Estimates from a network trained on simulations (not first-principles results):

| compound | symmetry | case | theory | remark | acceptor level (-1/0) above E$_{v}$ [eV] |
|---|---|---|---|---|---|
| Dy$_{2}$HfO$_{5}$ | #2 | N$_{O}$ defect | ML-HSE06 hybrid DFT | further charges may be stable; 4f levels left out | 2.07 |
| SrMg$_{3}$Te$_{4}$ | #156 | Li$_{Sr}$ defect | ML-HSE06 hybrid DFT | further charges may be stable | 0.39 |
| tin monoselenide | #62 | Al$_{Sn}$ defect | ML-HSE06 hybrid DFT | further charges may be stable | 0.74 |
| SnSeTe | P3m1 | Fe on Sn's site | ML-HSE06 hybrid DFT | further charges may be stable | 0.34 |
| Ba$_{2}$Ga$_{6}$O$_{11}$ | #58 | K$_{Ba}$ defect | ML-HSE06 hybrid DFT | further charges may be stable | 0.67 |
| BaMo$_{4}$O$_{8}$(AsO$_{4}$)$_{2}$ | #121 | V$_{O}$ defect | ML-r2SCAN with HSE06 band edges | further charges may be stable | 2.71 |
| Hf$_{2}$ON$_{2}$ | #139 | C$_{N}$ defect | ML-HSE06 hybrid DFT | further charges may be stable | 1.04 |
| 6H-perovskite Ba$_{3}$MgSb$_{2}$O$_{9}$ | - | Mn$_{Mg}$ defect | ML-DD-RSH-CAM | further charges may be stable | 5.89 |
| Cu$_{2}$MgGeSe$_{4}$ | #121 | V$_{Cu}$ defect | ML-r2SCAN with HSE06 band edges | further charges may be stable | 0.05 |
| Ba$_{6}$CaZr(BO$_{3}$)$_{6}$ | #148 | V$_{O}$ defect | ML-HSE06 hybrid DFT | further charges may be stable | 5.46 |
| AgTlZnGeSe$_{4}$ | #82 | Cr$_{Zn}$ defect | ML-HSE06 hybrid DFT | further charges may be stable | 1.02 |
| mullite-type Bi$_{2}$Ga$_{4}$O$_{9}$ | - | Fe$_{Ga}$ defect | ML-r2SCAN with HSE06 band edges | further charges may be stable | 3.57 |
| Sr$_{2}$Hf$_{7}$NbSbO$_{21}$ | #163 | V$_{Sb}$ defect | ML-DD-RSH-CAM | further charges may be stable | 2.84 |
| Ac2O2(O2) | C2/m | Cl on O's site | ML-r2SCAN with HSE06 band edges | further charges may be stable | 2.23 |
| Ga$_{6}$Sn$_{3}$Se$_{5}$ | #149 | Sn$_{Se}$ defect | ML-r2SCAN with HSE06 band edges | further charges may be stable | 0.32 |
| Dy$_{2}$WO$_{6}$ | #19 | H$_{i}$ defect | ML-r2SCAN with HSE06 band edges | further charges may be stable; 4f levels left out | 4.51 |
| BaBi$_{2}$In$_{4}$O$_{10}$ | #5 | Be$_{In}$ defect | ML-r2SCAN with HSE06 band edges | further charges may be stable | 0.96 |
| ordered In$_{1.5}$Ga$_{0.5}$O$_{3}$ | #206 | Y$_{Ga}$ defect | ML-HSE06 hybrid DFT | further charges may be stable | 3.60 |
| AlV3O9 | C2/c | Si on V's site | ML-r2SCAN with HSE06 band edges | further charges may be stable | 1.60 |
| ordered Cd$_{0.5}$Zn$_{0.5}$Se | #122 | Ni$_{Zn}$ defect | ML-HSE06 hybrid DFT | further charges may be stable | 1.77 |
| Ru$_{2}$SiO$_{6}$ | #62 | Ru$_{Si}$ defect | ML-DD-RSH-CAM | further charges may be stable | 1.81 |
| calcium zirconate | #62 | Ce$_{Zr}$ defect | ML-DD-RSH-CAM | further charges may be stable | 4.82 |
| MgSe2 | Pa-3 | N on Se's site | ML-r2SCAN with HSE06 band edges | further charges may be stable | 0.57 |
| aluminum oxide | #167 | Mg$_{Al}$ defect | ML-PBE0 | further charges may be stable | 1.24 |
| iron diselenide | #58 | P$_{Se}$ defect | ML-HSE06 hybrid DFT | further charges may be stable | 0.72 |
| molybdenum sulfide selenide | #164 | V$_{Se}$ defect | ML-HSE06 hybrid DFT | further charges may be stable | 0.83 |
| ordered Al$_{0.5}$Ga$_{0.5}$N | #26 | Ta$_{Al}$ defect | ML-DD-RSH-CAM | further charges may be stable | 5.09 |
| gallium phosphide | #186 | Si$_{P}$ defect | ML-r2SCAN with HSE06 band edges | further charges may be stable | 0.12 |
| triclinic silver dimolybdate | - | Nb$_{Mo}$ defect | ML-DD-RSH-CAM | further charges may be stable | 1.28 |
| triclinic CaGe$_{2}$O$_{5}$ | - | Sb$_{Ge}$ defect | ML-r2SCAN with HSE06 band edges | further charges may be stable | 4.02 |
| Tl2SrTe2 | P2/c | Mg on Te's site | ML-r2SCAN with HSE06 band edges | further charges may be stable | 1.12 |
| ordered Ga$_{0.875}$Al$_{0.125}$Sb | #216 | Mg$_{Ga}$ defect | ML-HSE06 hybrid DFT | further charges may be stable | 0.01 |